| Crystal | Symmetry | System | Theory | Remark | Result |
|---|---|---|---|---|---|
| Zr2Ni4Fe12Ga9C9 | C2/m | - | ML-PBEsol | - | rigidity modulus 99 GPa |
| Al4 Ca1 Hf1 Lu2 O12 | Pm | - | ML-HSE06 | - | static dielectric constant ε$_0$ 17.9 |
| ilmenite-type CaSnO$_3$ (01$\bar{1}$2)/Gd$_3$Ga$_5$O$_{12}$ (110) heterojunction | - | - | ML-r2SCAN+rVV10 with HSE06 band edges | 4f levels left out | ΔE$_v$ (CaSnO$_3$ relative to Gd$_3$Ga$_5$O$_{12}$) -0.11 eV |
| melt-quenched amorphous Ge$_{22}$Si$_{15}$Te$_{52}$Se$_{11}$ | - | - | ML-r2SCAN | a learned potential made the glass | zero-frequency dielectric constant 15.4 |
| nickel platinum germanide (Ni$_2$PtGe$_4$) | R$\bar{3}$m | - | ML-r2SCAN | - | rigidity modulus 53 GPa |
| AuIn$_2$ (111)/ML MoTe$_2$ junction | - | - | ML-r2SCAN+rVV10 | - | unrelaxed work of separation W$_{sep}$ 0.46 J/m² |
| SrTiO$_3$ (100)/Ge (100) heterojunction, fit 2 | - | - | ML-r2SCAN+rVV10 with HSE06 band edges | - | ΔE$_v$ (SrTiO$_3$ relative to Ge) -3.13 eV |
| chromium iron silicide (Cr$_2$FeSi) | Fm$\bar{3}$m | pair of Cr_Fe and Fe_Cr antisite defects, charge: 0 | ML-r2SCAN | - | E$_f$ (close antisite pair) 0.14 eV |
| Cu2GeO4 | I41/amd | (112) surface | ML-r2SCAN | - | H$_2$O adsorption energy using the regularized-restored SCAN (r²SCAN) functional -1.12 eV |
| amorphous Si53Al24La23 oxynitride with 39% N | - | - | ML-r2SCAN | a learned potential made the glass | estimated gap with tail states 3.14 eV |
| interface of PbSn$_{0.75}$Zr$_{0.25}$O$_3$ with PbSnO$_3$, coherently strained to (001)-oriented KTaO$_3$ | - | - | an ML model of a dielectric-dependent hybrid + spin-orbit coupling | this method failed a lab check | ΔE$_v$ (PbZr$_{0.25}$Sn$_{0.75}$O$_3$ relative to PbSnO$_3$) 0.09 eV |
| melt-quenched amorphous Sb$_6$Te$_8$Se$_{86}$ | - | - | ML-r2SCAN+rVV10 | a learned potential made the glass | E 13.3 GPa |